Machine-learning estimates (not simulated directly)

amorphous Hf0.91B0.09O1.784N0.114 was studied in ML-r2SCAN with HSE06's shift (remark: a learned potential made the glass; this method failed a lab check), where its predicted Tauc bandgap Eg equals 4.7 eV.